# Neural-network predictions for possibly hypothetical materials

Rh₂Ge/AlGaSb₂ (001) metal-semiconductor junction by ML-r²SCAN -> γ_int 0.20 J/m^2
ordered In₀.₂Ga₀.₈Co (space group P4/mmm, #123) by ML-r²SCAN -> plasma frequency ω_p 3.50 eV
titanium carbide (100)–single-layer zirconium diselenide interface by ML-r2SCAN+rVV10 -> unrelaxed separation energy per unit area 0.54 J/m^2
Bi₂Se₃ (dibismuth triselenide) (space group Pnma, #62), Te_Bi center by ML-DD-RSH-CAM (remark: further charges may be stable) -> donor level (+/0) above E_v 1.17 eV
Al₂Pd₂Zn₃ (space group C2/m, #12) by ML-r²SCAN -> estimated bandgap 0.00 eV
amorphous Si18As12Se70 by ML-r2SCAN+D3 (remark: a learned potential made the glass) -> E_form -0.22 eV per atom
triclinic Bi₄O₇ (010) deposited on rhombohedral KPrS₂ (0001) by ML-r2SCAN+rVV10 (remark: this method failed a lab check) -> interface separation energy 1.01 J/m^2
Ba2InNbO6 (space group Fm-3m), W on Nb's site, in the growth that favours it most by ML-r2SCAN with HSE06 band edges (remark: further charges may be stable) -> formation energy for E_F in the middle of the band gap -1.12 eV
rhombohedral cesium triiodogermanate by ML-r2SCAN+rVV10 -> static dielectric constant κ 17.2
Ag₂Ca₂Ir₃Mg₃Sr₁₂ (space group F4̄3m, #216) by ML-r²SCAN -> incompressibility 26.0 GPa
hexagonal molybdenum phosphide (101̄0) deposited on hexagonal yttrium disilicide (101̄1), lattice match 4 by ML-r2SCAN+rVV10 (remark: this method failed a lab check) -> interface separation energy 1.93 J/m^2
Ca₈PoS₇ (space group I2₁3, #199) by ML-HSE06 -> high-frequency relative permittivity 4.97
amorphous Si-P-O (cation ratio Si:P = 96:4) by ML-r2SCAN+rVV10 (remark: a learned potential made the glass) -> E_form -2.94 eV per atom
amorphous Cu-Ga (17 at.% Ga, balance Cu) by ML-r²SCAN (remark: a learned potential made the glass) -> E_form 0.01 eV per atom
BRu₄Sr₉ (space group P6₃/mmc, #194) by ML-r2SCAN+rVV10, from the Fermi surface -> direction-averaged plasma frequency 1.74 eV
Rb2FeV2O7 (space group P42/mnm) by ML-r2SCAN+U -> conduction-band effective mass 18.4 m0
bilayer GeP2S6 by ML-r2SCAN+rVV10 (remark: this method failed a lab check) -> separation work 0.259 J/m^2
AsSb₂Se (space group R3̄m, #166), (101̄4) slab by ML-r²SCAN -> E_ads(H) from r2SCAN 0.13 eV
Ni9Pt2Sb (space group P-3m1) by ML-r²SCAN -> G 80 GPa
face-centered cubic platinum (100) contact on cubic carbon (111), lattice match 4 by ML-r2SCAN+rVV10 with HSE06 band edges (remark: this method failed a lab check) -> n-SBH 4.32 eV
La2HfO5 (space group Pnma), (203) surface by an ML model of the study of adsorption in HSE06+D4 (starting from r2SCAN's structures) -> adsorption energy of fluorine from HSE06 with the D4 dispersion correction 0.62 eV
AlVMn (space group I4mm) by ML-r²SCAN -> plasma frequency ω_p 2.81 eV
AlCoLiNb (space group F4̄3m, #216) by ML-r²SCAN -> conduction-band effective mass 0.62 m0
Cu₂PbS₃ (space group C2, #5) by ML-r2SCAN+rVV10 -> G 19.5 GPa
GaLaMgTe₄ (space group Pnma, #62) by ML-HSE06 -> estimated bandgap 1.46 eV
nickel disilicide (110)–single-layer indium monoselenide interface by ML-r2SCAN+rVV10 -> unrelaxed separation energy per unit area 0.33 J/m^2
Au₃In₉Y (space group C2/m, #12) by ML-r²SCAN -> G 14.6 GPa
DyRuZnGa2 (space group P-62m) by ML-r²SCAN -> room-temperature resistivity 39.5 μΩ-cm
AgBSe₄Zn₂ (space group I4̄2m, #121), at 300 K by ML-r²SCAN -> isotope-pure lattice thermal conductivity (LTC) 3.06 W/(m K)
gold (111)–calcium molybdate (112) interface by ML-r2SCAN+rVV10 (remark: this method failed a lab check) -> work of interfacial separation per unit area 0.49 J/m^2
Cr₃Li₅NbO₉ (space group R3, #146) by ML-r²SCAN -> electronic dielectric permittivity ε_el (r2SCAN meta-GGA) 5.15
O₆Pb₂PdU (space group P2/c, #13) by ML-DD-r2SCANH with spin-orbit coupling -> estimated bandgap 2.56 eV